Surrogate-model predictions (not calculations)

1L-arsenene in contact with ZrN(100)
functional: ML-r²SCAN+rVV10
unrelaxed work of separation: 1.34 J/m²

monolayer BiOI on NiAl(110)
functional: ML-r²SCAN+rVV10
unrelaxed work of separation: 0.29 J/m²